According to ML-r2SCAN + SOC, tetragonal Y$_2$O$_2$S (yttrium oxysulphide) (space group I4/mmm) has a r2SCAN gap with SOC of 3.26 eV.

At the ML-r2SCAN + SOC level, trigonal RbAg$_3$Co(CN)$_6$ (space group P312) shows a r2SCAN gap with SOC of 1.47 eV.

According to ML-r2SCAN + SOC, C32H28CdO14PbV4 (space group C2/m) has a r2SCAN gap with SOC of 1.87 eV.

At the ML-r2SCAN + SOC level, hexagonal Na$_3$Ta$_3$Si$_2$O$_{13}$ (space group P$\bar{6}$2m) shows a r2SCAN gap with SOC of 3.60 eV.

At the ML-r2SCAN + SOC level, orthorhombic Cs$_2$RbLaBi$_2$ (space group Ibam) shows a r2SCAN gap with SOC of 0.74 eV.

According to ML-r2SCAN + SOC, monoclinic MgZnGe$_2$Sb$_2$As$_2$ (space group Cc) has a r2SCAN gap with SOC of 0.31 eV.

At the ML-r2SCAN + SOC level, monoclinic MgSnSbAs (space group Cc) shows a r2SCAN gap with SOC of 0.64 eV.

According to ML-r2SCAN + SOC, monoclinic Na$_4$CdP$_2$ (space group P2$_1$/m) has a r2SCAN gap with SOC of 0.88 eV.

At the ML-r2SCAN + SOC level, triclinic C$_6$H$_{12}$Cl$_4$N$_2$O$_2$Co (space group P$\bar{1}$) shows a r2SCAN gap with SOC of 2.17 eV.

According to ML-r2SCAN + SOC, monoclinic Bi$_2$YSbO$_6$ (space group P2$_1$/c) has a r2SCAN gap with SOC of 2.20 eV.

According to ML-r2SCAN + SOC, tetragonal MgZnGeO$_4$ (space group P4$_1$22) has a r2SCAN gap with SOC of 3.28 eV.

According to ML-r2SCAN + SOC, rhombohedral Cs$_2$LiSnAuCl$_6$ (space group R3) has a r2SCAN gap with SOC of 2.65 eV.

According to ML-r2SCAN + SOC, monoclinic Rb$_2$CeTe$_3$ (space group C2/m) has a r2SCAN gap with SOC of 0.65 eV.

At the ML-r2SCAN + SOC level, orthorhombic K$_2$CaGaF$_7$ (space group Imma) shows a r2SCAN gap with SOC of 6.88 eV.

At the ML-r2SCAN + SOC level, rhombohedral Zn$_3$(PO$_4$)$_2$ (zinc orthophosphate) (space group R$\bar{3}$m) shows a r2SCAN gap with SOC of 3.96 eV.

At the ML-r2SCAN + SOC level, triclinic C$_{26}$H$_{10}$F$_2$N$_4$Te$_2$ (space group P$\bar{1}$) shows a r2SCAN gap with SOC of 0.41 eV.